Rough figures, taken from calculations and perturbed at random

approximate DFT-HSE06 gives Ga on Ti's site next to Nb on Ti's site in rutile TiO2 (space group P42/mnm) (remark: sensitive to the host's soft mode) a charge-state transition level (0/−) referenced to the VBM of 2.15 eV.